Learned estimates of DFT results (not simulated directly).

Calculations on LaAsO4 (2 2 -1) [P2_1/c, No. 14] with ML-DFT (r2SCAN) yield an ionization potential of 7.44 eV. Calculations on AlAs3N3HBr4Cl6 [P-1] with ML-hybrid DFT (HSE06) yield an estimated band-gap energy of 3.92 eV. Calculations on the Be0.5Pb0.5TiO3–KTaO3 heterointerface, (001) orientation, at the in-plane lattice constant of BiScO3 with an ML model of a dielectric-dependent hybrid + SOC (remark: this method failed a lab check) yield an Ec(second layer) - Ec(first layer) of 0.17 eV. With ML-r2SCAN+rVV10, we obtain for the (010) surface of Y5Ru2Te2 [Cmce] a γ_surf of 0.61 J/m2. With ML-DFT (r2SCAN), we obtain for ScLaSe2S [C2/c, No. 15] a ΔHf of -2.22 eV atom⁻¹. Calculations on PtLiCsCl6 [P312, No. 149] with ML-r2SCAN+rVV10 yield a hole effective mass mh* of 9.8 m_0. With ML-DFT (r2SCAN), we obtain for SnCdSc [P6_3/mmc, No. 194] a plasma frequency ωp of 2.60 eV. Calculations on SnAlScBeO6 [Pna2_1, No. 33] with ML-DFT (r2SCAN) yield a me* of 0.52 m_0.